Estimated by a model fitted to DFT

iron platinum (001)/palladium ditelluride (0001) by ML-estimated r2SCAN+rVV10 → ideal work of separation 2.3 J/m²
LaRh2(100)/lanthanum bismuthide (100) by ML-estimated r2SCAN+rVV10 → ideal work of separation 1.79 J/m²
Cmcm CrB(111) on P63/mmc InSe(0001) by ML-estimated r2SCAN+rVV10 (remark: this method failed a lab check: work of separation) → ideal work of separation 0.64 J/m²
zirconium nitride (100)/Ag2BaS2(0001) by ML-estimated r2SCAN+rVV10 (remark: this method failed a lab check: work of separation) → ideal work of separation 1.05 J/m²
TiGa3(001)/potassium oxide (110) by ML-estimated r2SCAN+rVV10 (remark: this method failed a lab check: work of separation) → ideal work of separation 1.35 J/m²
titanium trialuminide (001)/aluminum phosphide (110) by ML-estimated r2SCAN+rVV10 (remark: this method failed a lab check: work of separation) → ideal work of separation 2.1 J/m²
iron(110)–VSi-terminated trivanadium silicide (001) interface by ML-estimated r2SCAN+rVV10 (remark: this method has passed no lab check, and failed one on pairs that react) → ideal work of separation 4.7 J/m²
CuAl(001)/nickel(111) by ML-estimated r2SCAN+rVV10 → ideal work of separation 3.82 J/m²
barium hydride bromide (001)/sodium chloride (100) by ML-estimated r2SCAN+rVV10 → ideal work of separation 0.17 J/m²
lanthanum monotelluride (100)/TmTl(100) by ML-estimated r2SCAN+rVV10 → ideal work of separation 1.41 J/m²
trinickel silicide (110)/Zr3GeO8(001) by ML-estimated r2SCAN+rVV10 (remark: this method failed a lab check: work of separation) → ideal work of separation 2.04 J/m²
silver(001)–Pb-terminated lead titanate (100) interface by ML-estimated r2SCAN+rVV10 (remark: this method failed a lab check: a work of adhesion's change between two substrates) → ideal work of separation 0.69 J/m²
LiTl(110)/copper gallium diselenide (101) by ML-estimated r2SCAN+rVV10 (remark: this method failed a lab check: work of separation) → ideal work of separation 0.95 J/m²
Y5Si3(10-10)/δ-NbN(100) by ML-estimated r2SCAN+rVV10 → ideal work of separation 2.15 J/m²
LuMg(110)/BaMg2As2(10-11) by ML-estimated r2SCAN+rVV10 (remark: this method failed a lab check: work of separation) → ideal work of separation 0.96 J/m²
Pnma Sb2Se3(100) on F-43m InSb(110) by ML-estimated r2SCAN+rVV10 → ideal work of separation 0.24 J/m²
Fd-3m SrPd2(110) on P63mc GaN(11-20) by ML-estimated r2SCAN+rVV10 (remark: this method failed a lab check: work of separation) → ideal work of separation 1.75 J/m²
LaMg(111)/chromium dioxide (110) by ML-estimated r2SCAN+rVV10 → ideal work of separation 3.45 J/m²
chromium aluminum carbide (0001)/hafnium diselenide (0001) by ML-estimated r2SCAN+rVV10 (remark: this method failed a lab check: work of separation) → ideal work of separation 1.56 J/m²
dihafnium silicide (211)/vanadium dihydride (110) by ML-estimated r2SCAN+rVV10 → ideal work of separation 3.3 J/m²
Ti3Se4(11-20)/BiCuS2(001) by ML-estimated r2SCAN+rVV10 (remark: this method failed a lab check: work of separation) → ideal work of separation 0.31 J/m²
bismuth(0001)/MgAu(111) by ML-estimated r2SCAN+rVV10 → ideal work of separation 0.98 J/m²
LaZn(110)/yttrium oxide (110) by ML-estimated r2SCAN+rVV10 (remark: this method failed a lab check: work of separation) → ideal work of separation 2.02 J/m²
R-3m GeSb2Te4(0001) on P-3m1 BaMg2Sb2(0001) by ML-estimated r2SCAN+rVV10 → ideal work of separation 0.39 J/m²
diyttrium carbide (0001)/LaRu2(111) by ML-estimated r2SCAN+rVV10 → ideal work of separation 1.73 J/m²
P4/mmm FePt(001) on Fm-3m Pd(110) by ML-estimated r2SCAN+rVV10 → ideal work of separation 4.8 J/m²
zirconium monosulfide (001)/diiron boride (001) by ML-estimated r2SCAN+rVV10 → ideal work of separation 2.59 J/m²
scandium monotelluride (10-11)/nickel(111) by ML-estimated r2SCAN+rVV10 → ideal work of separation 3.06 J/m²
R-3m Ti8C5(01-15) on Pm-3m FeRh(110) by ML-estimated r2SCAN+rVV10 → ideal work of separation 3.52 J/m²
nickel fluoride (110)/sodium sulfide (110) by ML-estimated r2SCAN+rVV10 → ideal work of separation 1.13 J/m²
hafnium digermanide (001)/CuRhO2(10-14) by ML-estimated r2SCAN+rVV10 (remark: this method failed a lab check: work of separation) → ideal work of separation 2.74 J/m²
Pnma SrNbO3(010) on I-4 ZnAl2Se4(001) by ML-estimated r2SCAN+rVV10 (remark: this method failed a lab check: work of separation) → ideal work of separation 1.44 J/m²